| Compound | Space group | System | Method | Remark | Result |
|---|---|---|---|---|---|
| Au₂Bi/AlGaN₂(000-1) | - | - | ML-r2SCAN with HSE06 band edges | this method failed a lab check | φBn 2.68 eV |
| non-crystalline Si₀.₅₄Nb₀.₃₅B₀.₁₁O₁.₀₆N₀.₇₁ | - | - | ML-r2SCAN+rVV10 | a learned potential made the glass | ρ 3.56 g/cm3 |
| BaMg2F6 | P-31m | temperature: 300 | ML-r2SCAN meta-GGA | - | κL (avg., isotopically pure, 300 K, r2SCAN-BTE) 3.6 W m⁻¹ K⁻¹ |
| Li₄NbO₁₂Te₂Tm | P1, #1 | - | ML-r2SCAN meta-GGA | - | conduction-band effective mass 0.91 m_e |
| Sc in Al at 700 K | - | - | ML-r2SCAN meta-GGA | - | grain-boundary segregation free energy ΔG_seg -0.37 eV |
| BaO₃PtSr | C2/m, #12 | - | ML-r2SCAN meta-GGA | - | static dielectric constant ε0 15.2 |
| amorphous Si73Zr27 oxynitride with 68% N | - | - | ML-r2SCAN meta-GGA | a learned potential made the glass | ε(0) 12.0 |
| Ba2LaRuO6 | Fm-3m | - | ML-r2SCAN meta-GGA | - | modulus of elasticity in shear 56 GPa |
| ErPt3 on GaAs(001) | - | - | ML-r2SCAN with HSE06 band edges | this method failed a lab check; 4f levels left out | φBn 0.61 eV |
| junction between β-In₀.₂₅Ga₁.₇₅O₃ and β-In₀.₇₅Ga₁.₂₅O₃, (010) orientation, at the in-plane lattice constant of β-Ga₂O₃ | - | - | an ML model of a dielectric-dependent hybrid + SOC | this method failed a lab check | VBM of β-In₀.₂₅Ga₁.₇₅O₃ relative to β-In₀.₇₅Ga₁.₂₅O₃ -0.20 eV |
| Cu₃SrW₃₁YZr | P4mm, #99 | - | ML-r2SCAN meta-GGA | - | modulus of elasticity in shear 107 GPa |
| NiGe/3C-SiC(110) | - | - | ML-r2SCAN with HSE06 band edges | this method failed a lab check | φBn 0.68 eV |